| Crystal | Symmetry | Theory | Remark | Highest-frequency Γ mode without LO–TO splitting [cm-1] |
|---|---|---|---|---|
| LiZn2ScS4 | R3m | ML-HSEsol | without LO-TO splitting | 428 |
| Y4Si3O12 | P1 | ML-r²SCAN | without LO-TO splitting | 1025 |
| K2ThF6 | Immm | ML-r²SCAN | without LO-TO splitting | 440 |
| BeCrO4 | I-4 | ML-r²SCAN+U | without LO-TO splitting | 1046 |
| ferric arsenate | P2_1/c, monoclinic | ML-r²SCAN+rVV10 | without LO-TO splitting | 950 |
| antimony triazide | P-1, triclinic | ML-r²SCANh | without LO-TO splitting | 2288 |
| ytterbium oxysulfide | P-3m1, trigonal | ML-r²SCAN | without LO-TO splitting | 471 |
| K3NaZr4Se4N4 | P1 | ML-r²SCAN+rVV10 | without LO-TO splitting | 736 |
| Ba3NF3 | P21/m | ML-r²SCAN | without LO-TO splitting | 375 |
| Li2Ti12O25 | P1, triclinic | ML-HSE06 | without LO-TO splitting | 953 |
| CuCo2(AsO4)2 | P-1 | ML-r²SCAN+U | without LO-TO splitting | 867 |
| AcAg3Se3 | C2, monoclinic | ML-r²SCAN+rVV10 | without LO-TO splitting | 181 |
| Sc2Sn4Se7 | C2/m, monoclinic | ML-r²SCAN+rVV10 | without LO-TO splitting | 237 |
| strontium trisulfide | P-42_1m, tetragonal | ML-r²SCAN+rVV10 | without LO-TO splitting | 477 |
| BiScCl6 | P-31c, trigonal | ML-r²SCAN | without LO-TO splitting | 345 |
| IGa2 | Cmmm, orthorhombic | ML-r²SCAN | without LO-TO splitting | 225 |